Estimates from a network trained on simulations

According to ML-r2SCAN with hybrid band edges, amorphous Hf2Tm2O7 on GaN (remark: a learned potential made the glass; this method failed a lab check; 4f levels left out) has a ΔE$_{c}$ (Hf$_{2}$Tm$_{2}$O$_{7}$ relative to GaN) of 1.74 eV. According to ML-r2SCAN with hybrid band edges, the GaN–Sc$_{0.7}$Nd$_{0.3}$O$_{1.09}$N$_{0.27}$ interface (remark: a learned potential made the glass; this method failed a lab check; 4f levels left out) has a ΔE$_{c}$ (Sc$_{0.7}$Nd$_{0.3}$O$_{1.09}$N$_{0.27}$ relative to GaN) of 1.27 eV.